Surrogate-model predictions

[ML-predicted HSE06] m-HfO2, Ca_Hf-Te_O associate (remark: shallow levels aren't counted): transition level ε(2+/0) measured from the VBM = 1.86 eV
[estimated HSE06] alpha-Al2O3, Be_Al-C_Al associate (remark: shallow levels aren't counted): transition level ε(1-/2-) measured from the VBM = 5.3 eV
[ML-estimated HSE06] c-In2O3, W_In-Mn_i associate (remark: shallow levels aren't counted): transition level ε(4+/3+) measured from the VBM = 1.33 eV
[ML-predicted HSE06] 3C-SiC, Zn_C-Vac_Si associate (remark: shallow levels aren't counted): transition level ε(1+/0) measured from the VBM = 0.49 eV
[estimated HSE06] HfZrO4 (Pc), La on Zr's site next to Sc on Hf's site, an ordered alloy (remark: shallow levels aren't counted): transition level ε(2+/1+) measured from the VBM = 0.46 eV